Predictions of a model fitted to DFT

| Compound | Symmetry | Theory | Result |
|---|---|---|---|
| trigonal Ti<sub>15</sub>CoNi<sub>2</sub>Sb<sub>6</sub> | P-3m1 | ML-r2SCAN, quasi-harmonic to first order | mean linear thermal expansion at 300 K by r2SCAN 10 10⁻⁶/K |
| cubic Pt<sub>3</sub>In | Pm-3m | ML-r²SCAN | mean linear thermal expansion at 300 K 11 ppm/K |
| hexagonal Al<sub>3</sub>VN<sub>4</sub> | P6<sub>3</sub>/mmc | ML-r2SCAN, quasi-harmonic to first order | mean linear thermal expansion at 300 K by r2SCAN 6 10⁻⁶/K |
| tetragonal ordered Hg<sub>0.5</sub>Mg<sub>0.5</sub>Te | P-4m2 | ML-r2SCAN+rVV10, quasi-harmonic to first order | mean linear thermal expansion at 300 K by r2SCAN 4 10⁻⁶/K |
| Hf2Ti2Al3 | P6/mmm | ML-r2SCAN, quasi-harmonic to first order | mean linear thermal expansion at 300 K by r2SCAN 8 10⁻⁶/K |
| Mg2MoSe3 | P1 | ML-r2SCAN+rVV10, quasi-harmonic to first order | mean linear thermal expansion at 300 K by r2SCAN 10 10⁻⁶/K |
| tetragonal BaCa<sub>2</sub>Ti<sub>6</sub> | P4/nmm | ML-r2SCAN, quasi-harmonic to first order | mean linear thermal expansion at 300 K by r2SCAN 13 10⁻⁶/K |
| trigonal B<sub>21</sub>Se<sub>24</sub>N<sub>5</sub> | P312 | ML-r2SCAN, quasi-harmonic to first order | mean linear thermal expansion at 300 K by r2SCAN 6 10⁻⁶/K |
| Ba2MgSi2O7 | P-421m | ML-r²SCAN | mean linear thermal expansion at 300 K 9 ppm/K |
| orthorhombic La<sub>3</sub>GaO<sub>6</sub> | Cmc2<sub>1</sub> | ML-r²SCAN | mean linear thermal expansion at 300 K 9 ppm/K |
| orthorhombic Ac<sub>3</sub>PdO<sub>6</sub> | Imm2 | ML-r2SCAN, quasi-harmonic to first order | mean linear thermal expansion at 300 K by r2SCAN 8 10⁻⁶/K |
| monoclinic PrNbO<sub>4</sub> (praseodymium niobate) | C2/c | ML-r²SCAN | mean linear thermal expansion at 300 K 12 ppm/K |